Surrogate-model predictions

Formula	Space group	Case	Theory	Result
monoclinic HfO2	P21/c	Zr on Hf's site next to interstitial Fe	ML-estimated HSE	pair binding energy (Zr_Hf⁰ + Feᵢ⁺² ⇌ (Zr_Hf-Feᵢ)⁺², positive = bound) 0.06 eV
CSi	P6₃mc, No. 186	vacancy-mediated chromium diffusion on the carbon sublattice, 4H, q=+2	ML-estimated r²SCAN	migration barrier 4.63 eV
diamond cubic Si	Fd-3m	vacancy of Si next to interstitial Na	ML-HSE	pair binding energy (Va_Si⁻¹ + Naᵢ⁺¹ ⇌ (Va_Si-Naᵢ)⁰, positive = bound) 1.02 eV